Estimates, from a fitted model

# ML-estimated Debye temperature [K]; ML-estimated thermal conductivity [W m⁻¹ K⁻¹]; ML-estimated modulus of compression [GPa]; ML-estimated nanoindentation hardness [HV]
LaCa2Si2, 328 2.38 52 393
CrLaSi3, 366 5.7 100 801
CdRhTm4, 201 2.28 72 306
Sm2CS, 365 8.4 110 665
Ni5ErHoDySmTb, 221 16.2 74 323
ZnSr2As2, 272 1.52 48 357
Fe3Sb2S2, 336 2.61 80 503
TbB4Rh4, 475 16.0 240 1514
Tb0.045Ir0.855Sb0.84Se, 290 5.6 140 938
HoTeSe, 207 14.7 64 228
Co1.42Fe0.58CrGa, 396 5.5 180 489
Ta3Ca5O12F, 427 1.74 120 659
Y1.4Hf0.6Fe17, 399 12.5 130 725
SeCuSb, 223 2.44 58 277
FeGeAu, 230 7.6 130 319
Pr21Fe8Pb7C12, 226 1.42 74 438
YSiSb2C, 273 6.1 66 527
Sr0.42Ge2.15Sb9.85Rh4, 260 2.70 100 557
CdNd2S4, 242 1.90 70 286
Rh0.72Ru0.28, 503 116 280 169
V0.9Nb0.1, 357 19.2 170 319
Y2Si2O5.6S1.4, 464 4.33 120 803
Au0.64Pd0.36Te2, 179 1.33 50 155
PdSnTi, 338 7.9 120 518
Co2ZrMgSb2, 336 10.5 110 659
Sr6Mo6C, 192 6.4 42 219
GdCo4.58Si0.42, 341 11.7 140 630
Au0.52Pd0.48Se2, 191 2.75 42 176
CaB2N, 738 19.8 110 1285
NbTi2, 233 13.8 120 298
Re13Na, 355 29.5 310 876
Ni3Ba2P2O2, 297 10.5 80 608